| Compound | Symmetry | Method | Remark | Result |
|---|---|---|---|---|
| MgGeS2 | I-42d | ML-DFT (r2SCAN) | - | mean linear thermal expansion at 300 K 8 ppm/K |
| Tl2Mg12Ga4InFeSe18 | P1 | ML-DFT (r2SCAN) | - | energy of formation -1.1 eV/atom |
| Lu6Al2NiBiPd2 | P-4m2 | ML-DFT (r2SCAN) | - | bulk modulus 83 GPa |
| non-crystalline Al0.7Si0.3OxNy (N/(N+O) = 0.4) | - | ML-DFT (r2SCAN) | a learned potential made the glass | static dielectric constant 9 |